Mo2C(010) (Pbcn) on YCu5(0001) (P6/mmm), fit 3 / ML-r2SCAN+rVV10 / contact potential: 0.00 eV
Zn16BeGa7 in R-3m / ML-r2SCAN meta-GGA / states at Fermi level: 0.263 per eV per atom
Zr2NiPtAl2 in P-6m2, no. 187 / ML-r2SCAN meta-GGA / plasmonic quality −ε1/ε2 at 633 nm: 0.07
CuCl2 in C2/m, no. 12 / ML-r2SCAN+rVV10 / zero point energy: 32.7 meV/atom